ML-r²SCAN gives orthorhombic Ti₃Rh₂Ho (Cmcm) (remark: 4f levels left out) a predicted E_gap of 0.00 eV.
ML-r²SCAN+U predicts that triclinic BaCo₃V₂O₁₀H₂ (P1̄) has an effective mass of electrons of 13.3 m₀.